At the ML-HSE level, Al32O47 (space group P1) shows a predicted smallest direct gap including spin–orbit coupling (SOC) of 5.21 eV.
At the ML-HSE level, orthorhombic RbPdPaS3 (space group Cmcm) shows a predicted smallest direct gap including spin–orbit coupling (SOC) of 1.65 eV.
According to ML-HSE, BiInSi2Te6 (space group R3) has a predicted smallest direct gap including spin–orbit coupling (SOC) of 0.93 eV.
At the ML-r2SCAN+rVV10 level, β-GeBr4 shows a predicted smallest direct gap including spin–orbit coupling (SOC) of 3.32 eV.
At the ML-r²SCAN level, monoclinic AlZrF7 (space group P21/c) shows a predicted smallest direct gap including spin–orbit coupling (SOC) of 6.68 eV.
At the ML-HSE level, trigonal MoB2S4 (space group P3) shows a predicted smallest direct gap including spin–orbit coupling (SOC) of 2.30 eV.
According to ML-r2SCAN+rVV10, Rb3Ga7Si2I19Br9 (space group C2/c) has a predicted smallest direct gap including spin–orbit coupling (SOC) of 2.54 eV.
According to ML-r2SCAN+rVV10, Ba2CaPbSe4 (space group P2/m) has a predicted smallest direct gap including spin–orbit coupling (SOC) of 2.12 eV.
At the ML-HSE level, triclinic KRbYBeVO6 (space group P-1) shows a predicted smallest direct gap including spin–orbit coupling (SOC) of 4.85 eV.
According to ML-GW (G0W0@r2SCAN), monoclinic Ca15U2Cd3O24 (space group C2/m) has a predicted smallest direct gap including spin–orbit coupling (SOC) of 4.42 eV.
According to ML-r2SCAN+rVV10, Ga2Si6As4Se9 (space group P-4) has a predicted smallest direct gap including spin–orbit coupling (SOC) of 1.59 eV.
According to ML-r2SCAN+rVV10, triclinic YSc3Cl12 (space group P-1) has a predicted smallest direct gap including spin–orbit coupling (SOC) of 3.70 eV.